Read every value below as a machine-learned estimate of what the stated method would give, not as a calculation or measurement. Some random noise has been added.

The table lists the ML-estimated HSE06 interstitial trapping energy for a vacancy decorated with two P on adjacent substitutional sites in silicon with interstitial Al attached (remark: all defects neutral) as 5.11 eV.
Within ML-estimated HSE06, the binding energy (neutral pair relative to its separate neutral parts, positive if bound) for a pair of adjacent defects in Y2O3 comprising one Mn atom in place of a host Y atom and the Cd_Y substitutional defect comes to about 1.0 eV.
For the first-neighbour pair formed by S at a site normally held by O and interstitial Mo in monoclinic HfO2, the ML-estimated HSE06 binding energy (cost of moving the two defects far apart, all species neutral) is about 0.6 eV.
ML-estimated r2SCAN puts the interfacial work of separation (both surfaces relaxed, impurity retained by the one that binds it more strongly) for the interface between Ir(111) and TiO2(101) (rutile structure) containing Zr at 8.0 atoms per nm² (remark: not checked against measurements) at about 2.7 J/m2.
